These calculated values have been blurred a little, so none is exact

Within approximate HSE06, F on O's site next to a vacancy of O in rock-salt MgO is found to have a transition level for +2/+1 relative to the VBM of 3.09 eV.
A vacancy left by a missing C atom immediately neighbouring the P_C substitutional defect in 4H-SiC was studied in approximate HSE06, where its thermodynamic +2/+1 level above the valence band equals 1.69 eV.
Within approximate HSE06, Si on B's site next to Si on B's site in h-BN (space group P63/mmc) (remark: Si_B–Si_B(-2) has rearranged away from the named sites) is found to have a 0/-2 ionization level above the VBM of 4.74 eV.
N on O's site next to Si on Hf's site in monoclinic HfO2 (space group P21/c) was studied in approximate HSE06 (remark: N_O–Si_Hf(+5) can rearrange into a lower defect; N_O–Si_Hf(+4) has rearranged away from the named sites), where its thermodynamic +5/+4 level above the valence band equals 0.17 eV.
Substitutional Ag on the Si site adjacent to a single H interstitial in silicon was studied in approximate HSE06 (remark: at or just beyond a band edge in HSE06), where its +2/+1 charge-state transition energy above the VBM equals 0.01 eV.
A nearest-neighbor pair of an O interstitial and a Ga atom occupying an In site in bixbyite In2O3 was studied in approximate HSE06 (remark: Ga_In–O_i(-2) is lower with its parts further apart; at or just beyond a band edge in HSE06), where its ε(0/-2) referenced to the valence band edge equals 2.37 eV.
The C_Si-Li_i complex in α-quartz SiO2 (space group P3221) was studied in approximate HSE06 (remark: C_Si–Li_i can rearrange into a lower defect), where its 0/-1 thermodynamic level (from VBM) equals 6.22 eV.
Within approximate HSE06, a nearest-neighbor pair of Zn on the Ga site and As replacing a N atom in wurtzite GaN (remark: As_N–Zn_Ga can rearrange into a lower defect) is found to have a 0/-1 level relative to the VBM of 1.18 eV.